1. LaPdCuSb2 (space group P4/nmm), (001) surface: ML-r²SCAN surface energy 0.83 J/m²
2. matlockite-type PbBrF(001)/tetragonal Pb2ZrTiO6(110) [perovskite (100)] stack: ML-r2SCAN+rVV10 (remark: this method failed a lab check) work of separation 0.45 J/m²
3. TaSi/a-ZrO2 stack: ML-r²SCAN (remark: a learned potential made the glass; this method failed a lab check) effective work function 4.05 eV
4. triclinic As2S3 (arsenic(III) sulfide) (space group P-1, no. 2), F_S center: ML-DD-RSH-CAM (remark: further charges may be stable) transition level above valence band (0/-1) 1.80 eV
5. SrZrO3–BaHf0.75Sn0.25O3 heterointerface on a (001) KTaO3 substrate: an ML model of a dielectric-dependent hybrid + spin-orbit coupling (remark: this method failed a lab check) electron barrier from the first layer into the second 0.41 eV
6. monoclinic K2NaGe3As4 (space group C2/m, no. 12): ML-r²SCAN electron effective mass 0.45 electron masses
7. tetragonal lanthanum rhodium palladium phosphide LaRhPdP2 (space group P4/nmm, no. 129): ML-r²SCAN formation energy -1.18 eV per atom
8. a-Te58Ti42: ML-r2SCAN+rVV10 (remark: a learned potential made the glass) Young's modulus 42.9 GPa